Q: What does ML-DFT-r2SCAN give for orthorhombic AlCu₅ (space group Immm)?
A: The ε2 at 5 eV excluding the intraband (Drude) term is 6.50.